Estimates, from a fitted model

# ML-estimated elastic modulus E [GPa]; ML-estimated volume per atom [Å³]
Fe₆W₆N = 332, 12.6
V2Si0.8827Ga0.0273C = 313, 11.2
Al₂C₂Lu = 292, 12.6
Nb₅SiB₂ = 374, 14.1
Co₂MoSi₄ = 258, 13.0
Ti₅Ga₁.₅₂Ge₁.₄₈ = 184, 16.3
Al₀.₈Co₆.₃₂Nb₀.₂₆₄W₀.₆₁₆ = 244, 11.7
TiHfInN = 219, 15.3
ZrRuS = 215, 15.8
Li₂MgZr₆Si₄C₃ = 208, 15.6
Ag2Se0.97Te0.03 = 35.5, 20
Ti₃Te₂Si₃As₂ = 107, 19.1
Ti0.55Ta0.44V0.01C0.98Pd0.02 = 492, 10.7
Ta₀.₃₃Fe₀.₄₅Al₀.₂₀₉Ga₀.₀₁₁ = 277, 13.8
NiW [Pm-3m, no. 221] = 320, 13.2
NbGeP = 249, 15.8
Ge₀.₁₅Ga₀.₈₅Fe₃N [Pm-3m, no. 221] = 296, 10.7
Ta0.3V0.7N0.927 = 427, 9.5
Sc2Ge2O7 = 185, 12.1
Ba₂InO₃I = 73, 21
yttrium zirconate = 233, 13.1
HfNiSb = 159, 17.4
Ga1.044Ni0.904Pt0.0451Hf0.0029 [Pm-3m] = 142, 12.6
Y₇C₂I₁₂O = 33.4, 33